Machine-learning estimates, not calculations

The nearest-neighbour pair of substitutional Ba on the Hf site and the K_Hf substitutional defect in baddeleyite-type HfO2 was studied in estimated HSE06, where its binding energy (positive if they attract) (Ba_Hf(-2) + K_Hf(-1) → Ba_Hf–K_Hf(-3)) equals 1.1 eV.
Vanadium migration by the interstitial mechanism in AlN in P63mc (wurtzite, charge +3) was studied in ML-DFT-r2SCAN, where its migration barrier equals 2.18 eV.
Within estimated HSE06, the Ta interstitial [+3] in SiC in F-43m (3C) is found to have an activation energy for migration of 2.11 eV.
Within ML-r2SCAN, migration of interstitial Ba in ZrO2 in P21/c (monoclinic, charge +2) is found to have a rate-limiting migration barrier of 2.08 eV.
Vanadium in an interstitial position next to Ni in an interstitial position in Si-I was studied in ML-predicted DFT-HSE06, where its Eb (Niᵢ[0] + vanadiumᵢ[+] → (Niᵢ–vanadiumᵢ)[+], energy cost of separating the pair) equals 0.33 eV.
Within surrogate HSE06, the Cd_Al-V_O complex in alpha-Al2O3 in R-3c (remark: shallow levels aren't counted) is found to have a +1/0 level relative to the VBM of 3.67 eV.
The Al_Si-Fe_Si complex in alpha-quartz SiO2 in P3221 was studied in estimated HSE06, where its complex binding energy with E_F at the conduction band's bottom equals -1.15 eV.
An interstitial Cu atom paired with Ni at a site normally held by Mg at nearest-neighbour distance in MgO in Fm-3m was studied in ML-predicted HSE06, where its binding energy (positive if they attract) (Ni_Mg(-1) + Cu_i(+1) → Ni_Mg–Cu_i(0)) equals 1.25 eV.